AlAs0.875Sb0.125–In0.125Ga0.875As0.75Sb0.25 heterointerface, coherently strained to (001)-oriented GaP0.9375Sb0.0625 | ML-HSE06+SOC (remark: this method failed a lab check) | band offset VBM(AlAs0.875Sb0.125) − VBM(In0.125Ga0.875As0.75Sb0.25) -0.74 eV
B2IO2F (Fdd2) | ML-r²SCAN+rVV10 | formation energy per atom -2.14 eV per atom
CoAl/ZnO(000-1) | ML-r²SCAN with HSE06 band edges (remark: this method failed a lab check) | n-type barrier height -0.08 eV
Bi2Te4O11 (C2/c), V(Te) defect, growth conditions giving the lowest defect formation energy | ML-r²SCAN with HSE06 band edges (remark: further charges may be stable) | ΔHf (EF = E_VBM + Eg/2) 2.36 eV
Nb4SrK3O12 (Amm2) | ML-r²SCAN+U | modulus of rigidity (G) 99 GPa
PtEr6I10 (P-1) | ML-r²SCAN+rVV10 (remark: 4f levels left out) | estimated bandgap 0.70 eV
I-42d CuAlSe2(110) on P63mc GaN(11-20) | ML-r²SCAN+rVV10 with HSE06 band edges | band offset VBM(CuAlSe2) − VBM(GaN) 1.10 eV
CoAl(110)/RuSb2(110) stack, coincidence cell 2 | ML-r²SCAN+rVV10 with HSE06 band edges (remark: this method failed a lab check) | n-type barrier height -0.11 eV